SrMg2Co intermetallic [Cmcm], neutral Sr vacancy, at the Sr-rich extreme; ML-r²SCAN; defect formation energy 1.8 eV
SiB18Se3O [C2/c]; ML-r²SCAN+rVV10; hole mass 0.9 m_e
In2Ag3As4Ru [Pmmn]; ML-r²SCAN (remark: without LO-TO splitting); top optical phonon 238 cm⁻¹
potassium uranium vanadium oxide KUVO6 [P1]; ML-r²SCAN; bulk modulus 37 GPa
largely disordered Be3Pt deposited on a-HfO2; ML-r²SCAN (remark: a learned potential made the glass); unrelaxed work of separation 3.5 J/m²
P63/mmc Dy(0001) on Ibam SiSe2(110), fit 2; ML-r²SCAN+rVV10 (remark: this method failed a lab check); work of separation 1.9 J/m²
Cr2SiOSe4(011) [Pmma]; ML-RPBE; adsorption energy of OH by RPBE 0.0 eV
zinc oxide ZnO [P63mc], N on the O site; ML-HSE (remark: further charges may be stable); transition level above valence band (0/-1) 1.4 eV